Formula  Space group  Functional  Lowest plasmon [eV]
La<sub>2</sub>Pd<sub>3</sub>PtAl<sub>2</sub>  No. 63  ML-r²SCAN  12
NdPdP  No. 194  ML-r²SCAN  15